Predictions of a model fitted to DFT for possibly hypothetical materials:

an InF3 (01-12)/AlInN2 (100) [wurtzite (11-20)] heterostructure was studied in ML-r2SCAN+rVV10 with HSE06 band edges, where its valence band lineup (film measured from the substrate) equals -3.73 eV.